ML estimates for real and hypothetical materials.

ML-r2SCAN gives TbMg₂Si₂ in I4/mmm a reflectivity for light of wavelength 550 nm of 51.9 %. ML-r2SCAN predicts that Ca₂La₃Sn in Immm has a negative of the ratio of the real to the imaginary part of the permittivity at 633 nm of 0.37. ML-r2SCAN+U and HSE06 predicts that GaMoO₃ in C2/c has a total infrared absorption intensity of 3282 km/mol. ML-r2SCAN gives Na₃Li₃ZnGeAs₄ in P2₁ a piezoelectric coefficient d33 maximized over crystal orientation of 6.9 pC/N. ML-r2SCAN gives ErS2 in Pbcn (at 300 K) a median mean free path Λ of thermal energy carriers of 20.6 nm. ML-r2SCAN predicts that Pt4TiRu5 in P4/mmm has a reflectivity for light of wavelength 450 nm of 69.6 %. ML-r2SCAN predicts that Mg2In5Ge in Pbam has a reflectivity for light of wavelength 550 nm of 87.2 %. ML-r2SCAN predicts that the (001) surface of FeZr3Al2 in P4/mmm has an isotropic surface stress f (tensile positive) of 1.60 N/m.